compound, space group, case, functional, remark, result
non-crystalline indium germanium oxide (Ge/(In+Ge) = 0.26), -, -, ML-r2SCAN+rVV10, a learned potential made the glass, energy of formation -1.78 eV per atom
non-crystalline indium silicon aluminum oxide (In₀.₈₅Si₀.₁₁Al₀.₀₄O₁.₅₅₅), -, -, ML-r2SCAN+rVV10, a learned potential made the glass, mass density 6.30 g/cc
CuPtSm, "I4₁md, #109", -, ML-PBEsol, -, K_0 116 GPa
CuGdO₃, "R3̄c, #167", -, ML-HSE06, -, optical permittivity ε_opt 9.5
"non-crystalline YSiAlON (20.6 at.% Y, 16 at.% Si, 4.5 at.% Al, 37.1 at.% O and 21.8 at.% N)", -, -, ML-HSE06, a learned potential made the glass, predicted E_gap (incl. tail states) 4.15 eV
CsTeSe3, P21/c, Br on Se's site, ML-HSE06, further charges may be stable, (+/0) donor level above the valence band 0.42 eV
NaTaO₃/LaAlO₃ heterojunction on a (001) BiGaO₃ substrate, -, -, an ML model of a dielectric-dependent hybrid + spin-orbit coupling, this method failed a lab check, valence band discontinuity ΔE_v (positive if higher in NaTaO₃) -0.30 eV
TiN(100) on a hexagonal GaN(101̄0) substrate, -, -, ML-r2SCAN+rVV10, this method failed a lab check, ideal work of separation 1.40 J m⁻²
CaN₆, "R3̄, #148", H at an interstitial site (Hᵢ), ML-r2SCAN with HSE06 band edges, further charges may be stable, (0/-) acceptor level above the valence band 2.94 eV
Ti₁₂Hf₉Si₂Te₇, "Pm3̄m, #221", -, ML-r2SCAN+D4, -, heat of formation -0.52 eV per atom
film of largely disordered Be₃Pt on SiO₂, -, -, ML-r²SCAN, a learned potential made the glass; this method failed a lab check, EWF 4.16 eV
"KHoS₂(0001)/CaO(100) stack, coincidence cell 2", -, -, ML-r2SCAN+rVV10 with HSE06 band edges, 4f levels left out, valence band discontinuity ΔE_v (positive if higher in KHoS₂) 2.32 eV
BaGeP₂O₈, "C2/m, #12", "Sr-on-Ba substitution (Sr_Ba), at the allowed chemical potentials that minimize its formation energy", ML-r2SCAN with HSE06 band edges, further charges may be stable, formation energy ΔE_f with the Fermi level at the center of the bandgap 0.18 eV
PbSnCdCa₄S₇, "Pmc2₁, #26", -, "ML-r2SCAN, without spin-orbit coupling, over all directions", -, conduction-band effective mass 0.37 m_0
P-4m2 Si3Ge(210) [diamond structure (310)] on Fm-3m BaS(100), -, -, ML-r2SCAN+rVV10 with HSE06 band edges, -, valence band discontinuity ΔE_v (positive if higher in Si₃Ge) 2.13 eV
VFeBaO₅, "Cm, #8", -, ML-G0W0 with spin-orbit coupling, -, predicted bandgap 3.26 eV